Estimated by a model fitted to DFT

β-Ga2O3 in C2/m, substitutional In on the Ga site next to the Li_Ga substitutional defect by ML-predicted HSE06 => binding energy, neutral complex from neutral partners 0.08 eV
fluorite CeO2, nearest-neighbour configuration of a single B atom replacing Ce and As on the O sublattice by surrogate HSE06 => binding energy associated with As_O(-1) + B_Ce(-1) → As_O–B_Ce(-2) 1.81 eV
monoclinic HfO2, Ta at a Hf site next to Ti replacing a Hf atom by ML-estimated HSE06 => binding energy (positive if they attract) (Ta_Hf(0) + Ti_Hf(-1) → Ta_Hf–Ti_Hf(-1)) 0.12 eV
θ-Al2O3, first-neighbour pair formed by a single Cl atom replacing O and Fe at a site normally held by Al by ML-predicted HSE06 => complex binding energy for total charge -1 1.79 eV
monoclinic ZrO2 in P21/c, C on O's site next to S on O's site by surrogate HSE06 => energy lowering upon pairing, C_O(+6) + S_O(0) → C_O–S_O(+6) 1.37 eV
tetragonal SrTiO3, interstitial H atom and the C_O substitutional defect side by side by ML-estimated HSE06 => binding energy for C_O(0) + H_i(+1) → C_O–H_i(+1) 0.71 eV
wurtzite AlN, iron replacing an aluminum atom next to sulfur on the nitrogen site by estimated HSE06 => association energy for Fe_Al(0) + S_N(+1) → Fe_Al–S_N(+1) 0.25 eV
4H-SiC, first-neighbour pair formed by Sn substituting for C and I at a site normally held by C by surrogate HSE06 => equilibrium binding energy at the valence band's top -0.98 eV
2H-MoS2 in P63/mmc, nearest-neighbour configuration of the Cr interstitial and F occupying one S site by ML-estimated HSE06 => charge-conserving binding energy for F_S(-1) + Cr_i(0) → F_S–Cr_i(-1) 1.07 eV
c-Si, Cl occupying one Si site and one Ga atom in place of a host Si atom on neighbouring sites by surrogate HSE06 => complex binding energy for total charge +2 2.02 eV
HfZrO4 in Pc, nearest-neighbour pair of the H_i defect and Li substituting for Hf, an ordered alloy by ML-estimated HSE06 => binding energy (positive if they attract) (Li_Hf(+1) + H_i(+1) → Li_Hf–H_i(+2)) 0.63 eV
quartz (SiO2) in P3221, complex of Y in place of one Si atom and a N interstitial by ML-estimated HSE06 => binding energy for E_F pinned at the conduction band's bottom -0.76 eV
wurtzite GaN, C_N-F_N complex by ML-HSE06 => binding energy (positive if they attract) (between neutral defects) 2.5 eV
BN in F-43m, oxygen replacing a nitrogen atom beside iodine on the nitrogen site by surrogate HSE06 => binding energy in the neutral charge state 1.61 eV
zircon-type HfSiO4, vacancy left by a missing Hf atom adjacent to the Al_Si substitutional defect by surrogate HSE06 => binding energy with the Fermi level at the valence band's top 0.58 eV
bulk 2H-WSe2, Zr_W-C_i pair by estimated HSE06 => stabilization energy of the pair in Zr_W(-2) + C_i(+2) → Zr_W–C_i(0) 2.21 eV